KTa₀.₂₅Nb₀.₇₅O₃/SrTiO₃ heterojunction, pseudomorphic on SrTiO₃(001)
functional: an ML model of a dielectric-dependent hybrid+SOC
remark: this method failed a lab check
hole barrier from KTa₀.₂₅Nb₀.₇₅O₃ into SrTiO₃: -0.33 eV

Sr₀.₅Pb₀.₅HfO₃/PbTiO₃ heterojunction, pseudomorphic on Ca₀.₅Pb₀.₅HfO₃(001)
functional: an ML model of a dielectric-dependent hybrid+SOC
remark: this method failed a lab check
hole barrier from Sr₀.₅Pb₀.₅HfO₃ into PbTiO₃: -0.25 eV

β-Al₀.₇₅In₀.₅Ga₀.₇₅O₃/β-AlIn₀.₂₅Ga₀.₇₅O₃ heterojunction, pseudomorphic on β-Al₁.₂₅In₀.₅Ga₀.₂₅O₃(010)
functional: an ML model of a dielectric-dependent hybrid+SOC
remark: this method failed a lab check
hole barrier from β-Al₀.₇₅In₀.₅Ga₀.₇₅O₃ into β-AlIn₀.₂₅Ga₀.₇₅O₃: 0.11 eV

β-Al₀.₂₅In₀.₅Ga₁.₂₅O₃/β-Al₀.₇₅In₀.₂₅GaO₃ heterojunction, pseudomorphic on β-Ga₂O₃(001)
functional: an ML model of a dielectric-dependent hybrid+SOC
remark: this method failed a lab check
hole barrier from β-Al₀.₂₅In₀.₅Ga₁.₂₅O₃ into β-Al₀.₇₅In₀.₂₅GaO₃: 0.22 eV

K₀.₅Na₀.₅SbO₃/BaTiO₃ heterojunction, pseudomorphic on LaGa₀.₅Y₀.₅O₃(001)
functional: an ML model of a dielectric-dependent hybrid+SOC
remark: this method failed a lab check
hole barrier from K₀.₅Na₀.₅SbO₃ into BaTiO₃: -0.67 eV

Ca₀.₅Pb₀.₅GeO₃/K₀.₅Ag₀.₅SbO₃ heterojunction, pseudomorphic on CaTiO₃(001)
functional: an ML model of a dielectric-dependent hybrid+SOC
remark: this method failed a lab check
hole barrier from Ca₀.₅Pb₀.₅GeO₃ into K₀.₅Ag₀.₅SbO₃: 0.50 eV

Sr₀.₅Pb₀.₅Zr₀.₂₅Sn₀.₇₅O₃/BaHf₀.₇₅Sn₀.₂₅O₃ heterojunction, pseudomorphic on LaScO₃(001)
functional: an ML model of a dielectric-dependent hybrid+SOC
remark: this method failed a lab check
hole barrier from Sr₀.₅Pb₀.₅Zr₀.₂₅Sn₀.₇₅O₃ into BaHf₀.₇₅Sn₀.₂₅O₃: 1.02 eV

β-AlIn0.25Ga0.75O3/β-Ga2O3 on β-Al0.25Ga1.75O3(010)
functional: an ML model of a dielectric-dependent hybrid+SOC
remark: this method failed a lab check
hole barrier from β-AlIn₀.₂₅Ga₀.₇₅O₃ into β-Ga₂O₃: -0.06 eV

β-Al₀.₂₅In₀.₂₅Ga₁.₅O₃/β-AlIn₀.₂₅Ga₀.₇₅O₃ heterojunction, pseudomorphic on β-Ga₂O₃(2̄01)
functional: an ML model of a dielectric-dependent hybrid+SOC
remark: this method failed a lab check
hole barrier from β-Al₀.₂₅In₀.₂₅Ga₁.₅O₃ into β-AlIn₀.₂₅Ga₀.₇₅O₃: 0.18 eV

NaNbO₃/LaAl₀.₅Sc₀.₅O₃ heterojunction, pseudomorphic on LSAT(001)
functional: an ML model of a dielectric-dependent hybrid+SOC
remark: this method failed a lab check
hole barrier from NaNbO₃ into LaAl₀.₅Sc₀.₅O₃: -0.07 eV

BaSnO₃/Ba₀.₅Ca₀.₅HfO₃ heterojunction, pseudomorphic on PbZr₀.₂₅Sn₀.₇₅O₃(001)
functional: an ML model of a dielectric-dependent hybrid+SOC
remark: this method failed a lab check
hole barrier from BaSnO₃ into Ba₀.₅Ca₀.₅HfO₃: -0.11 eV

La₀.₅Bi₀.₅Lu₀.₅Y₀.₅O₃/BaZrO₃ heterojunction, pseudomorphic on KNbO₃(001)
functional: an ML model of a dielectric-dependent hybrid+SOC
remark: this method failed a lab check
hole barrier from La₀.₅Bi₀.₅Lu₀.₅Y₀.₅O₃ into BaZrO₃: 1.37 eV

β-Al₀.₂₅Ga₁.₇₅O₃/β-Al₁.₂₅In₀.₂₅Ga₀.₅O₃ heterojunction, pseudomorphic on β-Al₀.₅In₀.₂₅Ga₁.₂₅O₃(010)
functional: an ML model of a dielectric-dependent hybrid+SOC
remark: this method failed a lab check
hole barrier from β-Al₀.₂₅Ga₁.₇₅O₃ into β-Al₁.₂₅In₀.₂₅Ga₀.₅O₃: 0.18 eV

PbSnO₃/KNbO₃ heterojunction, pseudomorphic on PbZr₀.₇₅Sn₀.₂₅O₃(001)
functional: an ML model of a dielectric-dependent hybrid+SOC
remark: this method failed a lab check
hole barrier from PbSnO₃ into KNbO₃: 0.21 eV

LaScO₃/YInO₃ heterojunction, pseudomorphic on SrTiO₃(001)
functional: an ML model of a dielectric-dependent hybrid+SOC
remark: this method failed a lab check
hole barrier from LaScO₃ into YInO₃: -0.12 eV

β-Al₁.₂₅In₀.₂₅Ga₀.₅O₃/β-AlIn₀.₂₅Ga₀.₇₅O₃ heterojunction, pseudomorphic on β-Al₀.₇₅Ga₁.₂₅O₃(010)
functional: an ML model of a dielectric-dependent hybrid+SOC
remark: this method failed a lab check
hole barrier from β-Al₁.₂₅In₀.₂₅Ga₀.₅O₃ into β-AlIn₀.₂₅Ga₀.₇₅O₃: -0.07 eV